Properties predicted by machine learning for known or invented materials.

ML-r2SCAN+rVV10 run on Ir (100)/TiS3 monolayer junction finished: unrelaxed work of adhesion = 3.1 J/m^2
ML-r2SCAN+rVV10 run on monolayer SnS on Cu(100) finished: unrelaxed work of adhesion = 1.1 J/m^2
ML-r2SCAN+rVV10 run on NbSe2/HfS2 monolayer junction finished: unrelaxed work of adhesion = 0.3 J/m^2
ML-r2SCAN+rVV10 run on Pb (110)/MoTe2 monolayer junction finished: unrelaxed work of adhesion = 0.4 J/m^2
ML-r2SCAN+rVV10 run on Td-WTe2/WSi2N4 monolayer junction finished: unrelaxed work of adhesion = 0.3 J/m^2
ML-r2SCAN+rVV10 run on In (001)/ZrNCl monolayer junction finished: unrelaxed work of adhesion = 0.3 J/m^2
ML-r2SCAN+rVV10 run on monolayer SnSe2 on Sn(101) finished: unrelaxed work of adhesion = 0.9 J/m^2
ML-r2SCAN+rVV10 run on Cu3Au (111)/WSSe monolayer (Se side down) junction finished: unrelaxed work of adhesion = 0.6 J/m^2
ML-r2SCAN+rVV10 run on Ta (110)/ZrNCl monolayer junction finished: unrelaxed work of adhesion = 0.6 J/m^2
ML-r2SCAN+rVV10 run on Mg (0001)/PtS2 monolayer junction finished: unrelaxed work of adhesion = 2.0 J/m^2
ML-r2SCAN+rVV10 run on Y (0001)/GaS monolayer junction finished: unrelaxed work of adhesion = 5.5 J/m^2
ML-r2SCAN+rVV10 run on PdTe2/GaTe monolayer junction finished: unrelaxed work of adhesion = 0.3 J/m^2